Estimated by a model fitted to DFT

crystal & system & functional & remark & ε(0/-1) referenced to the valence band edge [eV] \\
\hline
zinc-blende GaAs & Fe on the Ga sublattice next to substitutional Lu on the Ga site & ML-predicted HSE06 & shallow levels aren't counted & 0.51 \\